Properties predicted by machine learning for possibly hypothetical materials (not simulated directly)

Calculations on cubic Rb2SnScF6 (Fm-3m, No. 225) with ML-r2SCAN+U yield an effective mass of a hole (m*h) of 3.3 mₑ.